According to ML-HSE06, Rb vacancy in Rb2MoSe2S (C2/m) (remark: further charges may be stable) has a charge-state transition level (0/-1) referenced to the VBM of 0.4 eV.
According to ML-r²SCAN+rVV10 with HSE06 band edges, Tl on Pb's site in PbO (Pbcm) (remark: further charges may be stable) has a charge-state transition level (0/-1) referenced to the VBM of 0.9 eV.
According to ML-DD-RSH-CAM, a Sb$_\text{In}$ center in W$_{2}$InCuO$_{8}$ (C2/c) (remark: further charges may be stable) has a charge-state transition level (0/-1) referenced to the VBM of 2.3 eV.
At the ML-HSE06 level, a S$_\text{As}$ center in As$_{2}$O$_{5}$ (P4$_{1}$2$_{1}$2) (remark: further charges may be stable) shows a charge-state transition level (0/-1) referenced to the VBM of 3.3 eV.
At the ML-HSE06 level, a F$_\text{i}$ center in LuF$_{3}$ (P4/nmm) (remark: further charges may be stable) shows a charge-state transition level (0/-1) referenced to the VBM of 2.0 eV.
At the ML-HSE06 level, V on Ta's site in Sr2YTaO6 (P21/c) (remark: further charges may be stable) shows a charge-state transition level (0/-1) referenced to the VBM of 2.8 eV.
According to ML-DD-RSH-CAM, vanadium at the germanium position in Ge$_{3}$N$_{4}$ (P2$_{1}$/m) (remark: further charges may be stable) has a charge-state transition level (0/-1) referenced to the VBM of 2.7 eV.
At the ML-DD-RSH-CAM level, a Ge$_\text{P}$ center in PtP$_{2}$ (P2$_{1}$/c) (remark: further charges may be stable) shows a charge-state transition level (0/-1) referenced to the VBM of 0.0 eV.
According to ML-HSE06, a V$_\text{Ag}$ center in Al$_{3}$AgAs$_{2}$S$_{2}$ (P-4m2) (remark: further charges may be stable) has a charge-state transition level (0/-1) referenced to the VBM of 0.2 eV.
According to ML-DD-RSH-CAM, interstitial Gd in GdAu3O6 (P63mc) (remark: further charges may be stable) has a charge-state transition level (0/-1) referenced to the VBM of 3.4 eV.
According to ML-r²SCAN+rVV10 with HSE06 band edges, S vacancy in Ba4Ga2S2Se5 (P4/mbm) (remark: further charges may be stable) has a charge-state transition level (0/-1) referenced to the VBM of 2.6 eV.
At the ML-r²SCAN+rVV10 with HSE06 band edges level, interstitial Se in CaTb2Se2O2 (Pmna) (remark: further charges may be stable; 4f levels left out) shows a charge-state transition level (0/-1) referenced to the VBM of 2.1 eV.
At the ML-r²SCAN with HSE06 band edges level, a Si$_\text{P}$ center in NaP (P2$_{1}$2$_{1}$2$_{1}$) (remark: further charges may be stable) shows a charge-state transition level (0/-1) referenced to the VBM of 0.6 eV.
According to ML-r²SCAN with HSE06 band edges, interstitial H in SrClF (P4/nmm) (remark: further charges may be stable) has a charge-state transition level (0/-1) referenced to the VBM of 4.7 eV.
At the ML-r²SCAN with HSE06 band edges level, a Fe$_\text{Ba}$ center in Ba$_{3}$BO$_{3}$As (P6$_{3}$/mmc) (remark: further charges may be stable) shows a charge-state transition level (0/-1) referenced to the VBM of 1.8 eV.
At the ML-HSE06 level, a C$_\text{O}$ center in TiBaO$_{3}$ (C2/m) (remark: further charges may be stable) shows a charge-state transition level (0/-1) referenced to the VBM of 3.2 eV.
At the ML-r²SCAN with HSE06 band edges level, a V$_\text{Ag}$ center in AlAgO$_{2}$ (P6$_{3}$/mmc) (remark: further charges may be stable) shows a charge-state transition level (0/-1) referenced to the VBM of 0.2 eV.
According to ML-r²SCAN+rVV10 with HSE06 band edges, a Cu$_\text{Mg}$ center in TlMgTe$_{2}$AsS$_{2}$ (P6$_{3}$mc) (remark: further charges may be stable) has a charge-state transition level (0/-1) referenced to the VBM of 0.1 eV.
At the ML-HSE06 level, a H$_\text{i}$ center in Nb$_{2}$S$_{9}$ (P-1) (remark: further charges may be stable) shows a charge-state transition level (0/-1) referenced to the VBM of 0.6 eV.
According to ML-HSE06, a N$_\text{S}$ center in PtS$_{2}$ (R-3m) (remark: further charges may be stable) has a charge-state transition level (0/-1) referenced to the VBM of 1.4 eV.
According to ML-HSE06, a P$_\text{Ga}$ center in GaInZn$_{3}$N$_{4}$ (P6$_{3}$cm) (remark: further charges may be stable) has a charge-state transition level (0/-1) referenced to the VBM of 1.7 eV.
At the ML-HSE06 level, an I$_\text{Se}$ center in RuSe$_{2}$ (Pnnm) (remark: further charges may be stable) shows a charge-state transition level (0/-1) referenced to the VBM of 1.3 eV.
At the ML-r²SCAN with HSE06 band edges level, a Hf$_\text{La}$ center in HfLa$_{2}$O$_{5}$ (Pnma) (remark: further charges may be stable) shows a charge-state transition level (0/-1) referenced to the VBM of 5.2 eV.
According to ML-HSE06, a C$_\text{O}$ center in AlScY$_{2}$O$_{6}$ (P2$_{1}$/c) (remark: further charges may be stable) has a charge-state transition level (0/-1) referenced to the VBM of 3.2 eV.